Surrogate-model predictions

estimated r2SCAN+rVV10 gives hexagonal Zr5Al3C(10-10) covered by oP10-CrB4(100) a work of separation W_sep of 4.66 J m-2. estimated r2SCAN+rVV10 predicts that cubic ScNiBi(100) covered by hexagonal YCuO2(11-22) has a work of separation W_sep of 1.53 J m-2.